Approximate values from a learned model for materials that may not exist.

## Rb₂LaPuSe₄ (P2/m)
ML-DFT-HSE06 results
estimated VBM–CBM gap: 2.20 eV

## bilayer Sr₃Si₄O₁₀(OH)₂
ML-r2SCAN+rVV10 results
remark: this method failed a lab check
work of adhesion (W_ad): 0.327 J/m2